# A fitted model's guesses for materials that may not exist

| Formula | Space group | System | Theory | Remark | Result |
|---|---|---|---|---|---|
| Ca(001)/WSi-terminated W5Si3-structured W5Si3(110) interface | - | - | ML-r2SCAN+rVV10 | - | interfacial distance 2.14 Å |
| Ti5Ni4Co | R3 | - | ML-r2SCAN | - | figure of merit ρλ along the optimal transport axis 13.0 ×10⁻¹⁶ Ω m² |
| K2CuGeBr5F3 | Pbam | - | ML-r2SCAN + spin-orbit coupling | - | conduction band spin splitting parameter αc 0.0000 eV Å |
| amorphous Se58Al42 oxide | - | - | ML-r2SCAN with HSE06's shift | a learned potential made the glass; this method failed a lab check | n at 633 nm 1.742 |
| RuRhGa2 | Cm | - | ML-r2SCAN | - | ε″ (interband, 0.75 eV) 18.8 |
| Fr2LiGdH6 | Fm-3m | - | ML-r2SCAN+rVV10 | - | saturation magnetization 0.004 T |
| Li2ScTi3ClO12 | R3 | - | ML-r2SCAN | - | volume 10.9 Å3/atom |
| PdBr2 (palladium bromide) | Ibam | temperature: 300 K | ML-r2SCAN+rVV10 | - | lattice thermal conductivity including grain-boundary scattering (100 nm grains) 1.60 W m-1 K-1 |